Surrogate-model predictions

| Compound | Theory | Remark | Work of separation [J/m²] |
|---|---|---|---|
| YNi2 (111)/lanthanum phosphide (100) junction | ML-r²SCAN+rVV10 | this method failed a lab check: work of separation | 2.13 |
| iron palladium (101)/NbBO4 (110) junction | ML-r²SCAN+rVV10 | this method failed a lab check: work of separation | 1.73 |